Surrogate-model predictions

estimated r2SCAN+rVV10 predicts that Ag(111) on Ta2Si(112) (CuAl2 structure) (remark: this method has passed no lab check, and failed one on pairs that react) has a work of separation of 2.52 J/m².

estimated r2SCAN+rVV10 predicts that the monoclinic ZrTe3(001)/tetragonal NbP(001) interface has a work of separation of 2.23 J/m².

estimated r2SCAN+rVV10 gives the cubic Mo3Ga(111)/orthorhombic MoGe2(001) interface a work of separation of 4.31 J/m².

estimated r2SCAN+rVV10 gives the tetragonal TiAlN2(001) [rock salt (100)]/hexagonal SrAgP(10-12) interface (remark: this method failed a lab check: work of separation) a work of separation of 1.35 J/m².

estimated r2SCAN+rVV10 gives the trigonal V6C5(0001)/face-centered cubic Pt(100) interface a work of separation of 5.13 J/m².

estimated r2SCAN+rVV10 predicts that the face-centered cubic Pt(111)/CaCu5-type YCo5(11-21) interface has a work of separation of 4.43 J/m².

estimated r2SCAN+rVV10 predicts that the trigonal MgBr2(0001)/cubic RuSi(100) interface has a work of separation of 0.42 J/m².

estimated r2SCAN+rVV10 predicts that the monoclinic Pd7Se2(10-1)/orthorhombic SrCO3(101) interface (remark: this method failed a lab check: work of separation) has a work of separation of 0.84 J/m².